Neural-network predictions for real and hypothetical materials (not simulated directly).

## Zn2SnSiSb4 [I-4]
ML-r²SCAN results
hole mass: 0.254 m_e

## Ag5VO4F2 [Amm2]
ML-r²SCAN results
hole mass: 2.11 m_e

## Ra6SrCaTe8 [P-1]
ML-r2SCAN+rVV10 results
hole mass: 0.90 m_e

## InCr(PO4)2 [C2/m]
ML-r2SCAN+U results
hole mass: 6.0 m_e